Estimated by a model fitted to DFT

P6/mmm VB2(10-11) on I4/mcm Ta2Ni(110) by estimated r2SCAN+rVV10 => interface separation energy 4.78 J/m^2
hexagonal cadmium sulfide (10-10) with an orthorhombic Pd7Se4(010) overlayer by estimated r2SCAN+rVV10 (remark: this method failed a lab check: work of separation) => interface separation energy 1.06 J/m^2
hexagonal gallium nitride (10-10) with a cubic YMg(111) overlayer by estimated r2SCAN+rVV10 (remark: this method failed a lab check: work of separation) => interface separation energy 2.42 J/m^2
cubic zinc sulfide (100) with a hexagonal ruthenium(10-11) overlayer by estimated r2SCAN+rVV10 (remark: this method failed a lab check: work of separation) => interface separation energy 2.49 J/m^2
P63/mmc Ti2AlN(0001) on Pm-3m BaNbO3(110) by estimated r2SCAN+rVV10 => interface separation energy 2.74 J/m^2
cubic cadmium sulfide (100) with an orthorhombic Pb2OClF(010) overlayer by estimated r2SCAN+rVV10 => interface separation energy 1.14 J/m^2
hexagonal copper(I) iodide (10-10) with a cubic SrTl(100) overlayer by estimated r2SCAN+rVV10 (remark: this method failed a lab check: work of separation) => interface separation energy 1.16 J/m^2
hexagonal yttrium disilicide (11-20) with a cubic Mo3Ga(110) overlayer by estimated r2SCAN+rVV10 => interface separation energy 3.94 J/m^2
orthorhombic Cr3C(001) with a tantalum nitride (11-20) [P-6m2] overlayer by estimated r2SCAN+rVV10 => interface separation energy 5.23 J/m^2
V-terminated SrVO3(001) (cubic perovskite type) covered by gold(001) by estimated r2SCAN+rVV10 (remark: this method has passed no lab check, and failed one on pairs that react) => work of interfacial separation per unit area 1.03 J/m^2
orthorhombic barium chloride (001) with a hexagonal terbium(10-10) overlayer by estimated r2SCAN+rVV10 (remark: this method failed a lab check: work of separation) => interface separation energy 0.55 J/m^2
Pm-3m PrHg(111) on Fd-3m LaRu2(111) by estimated r2SCAN+rVV10 => interface separation energy 3.18 J/m^2